1. BiHf7Si7BO32 [P-42m]: ML-r2SCAN+rVV10 electron effective mass 0.97 m_0
2. Li12O4ICl3 [P1]: ML-DFT (r2SCAN) electron effective mass 0.50 m_0
3. Ag8CdAl6TcF32 [P-1, no. 2]: ML-DFT (r2SCAN) electron effective mass 5.0 m_0
4. Si8GeC9 [I-4m2, no. 119]: ML-DFT (r2SCAN) electron effective mass 0.34 m_0
5. CaYPuO6 [P-31c, no. 163]: ML-DFT (r2SCAN) electron effective mass 19.9 m_0
6. CaMgMo2W2O12 [P-3m1, no. 164]: ML-DFT (r2SCAN) electron effective mass 3.6 m_0
7. TlRhO2(OH)2 [Pc]: ML-r2SCAN+rVV10 electron effective mass 0.55 m_0
8. MnNi2O4 [P42/mbc, no. 135]: ML-r2SCAN+U electron effective mass 1.21 m_0
9. C5H4INO [Pna21, no. 33]: ML-r2SCAN+rVV10 electron effective mass 4.8 m_0
10. CsCd(NO3)Cl2 [P63/mmc, no. 194]: ML-r2SCAN+rVV10 electron effective mass 2.58 m_0
11. La3YVBi9Te3O28 [P21/c]: ML-DFT (r2SCAN) electron effective mass 1.54 m_0
12. Li2AmCl6 [P-31m]: ML-r2SCAN+rVV10 electron effective mass 10.9 m_0
13. Tb4Nd2Sn3O13 [C2/m, no. 12]: ML-DFT (r2SCAN) electron effective mass 1.10 m_0
14. Na4Y3InO8 [C2/m, no. 12]: ML-r2SCAN+U electron effective mass 0.46 m_0
15. Ba2PoS4 [P21/m, no. 11]: ML-r2SCAN+rVV10 electron effective mass 0.49 m_0
16. Cs3KZn2H8 [P-3m1, no. 164]: ML-DFT (r2SCAN) electron effective mass 0.60 m_0